Surrogate-model predictions for materials that may not exist (not first-principles results).

1. Pmmn Cu3Al(100) on I-4 ZnIn2Te4(100): ML-r²SCAN+rVV10 (remark: this method failed a lab check) work of separation 0.88 J/m^2
2. SrMgRh (I4/mmm), (001) surface: ML-r2SCAN surface energy 0.33 J/m^2
3. a-Ga0.7Hf0.3O1.65: ML-r²SCAN with HSE06's shift (remark: a learned potential made the glass; this method failed a lab check) predicted optical gap E_opt from Tauc extrapolation 4.22 eV
4. a-Ta0.75Hf0.18La0.07O2.34: ML-r²SCAN+rVV10 (remark: a learned potential made the glass) energy of formation -3.20 eV atom⁻¹
5. amorphous Ba0.7Al0.3O1.15 on Si: ML-r²SCAN with hybrid band edges (remark: a learned potential made the glass; this method failed a lab check) electron barrier height 1.37 eV
6. Pmmn Cu3Sn(100) on Fm-3m Na2S(110): ML-r²SCAN+rVV10 (remark: this method failed a lab check) work of separation 0.67 J/m^2
7. SrBi2O4(100) on a BaSrTi2O6(110) [perovskite (100)] substrate: ML-r²SCAN+rVV10 with HSE06 band edges valence band offset of SrBi2O4 with respect to BaSrTi2O6 0.53 eV
8. β-Al0.25In0.25Ga1.5O3/β-Al0.75Ga1.25O3 on β-Al0.25Ga1.75O3(−201): an ML model of a dielectric-dependent hybrid+SOC (remark: this method failed a lab check) valence band offset of β-Al0.25In0.25Ga1.5O3 with respect to β-Al0.75Ga1.25O3 0.25 eV
9. YNi3 in contact with ZnSe(110): ML-r2SCAN interfacial energy γ -0.48 J/m^2
10. BiSb2 (Pnnm), (011) surface: ML-r²SCAN+rVV10 surface energy 0.41 J/m^2
11. Ta2B in contact with H-terminated diamond(110): ML-r²SCAN with HSE06 band edges (remark: this method failed a lab check) φ_Bn 4.82 eV
12. Y2Ge2O7(100)/SiC2N4(111) stack: ML-r²SCAN+rVV10 (remark: this method failed a lab check) work of separation 1.32 J/m^2